Predictions of a model fitted to DFT for possibly hypothetical materials:

As₄Be₂SiSn (I4̄, no. 82), Cu-for-Sn substitution (Cu_Sn) by an ML model of the study of a defect (r²SCAN, against HSE06's band edges) (remark: further charges may be stable) => defect's formation energy in mid-gap, under the growth that favours it 1.4 eV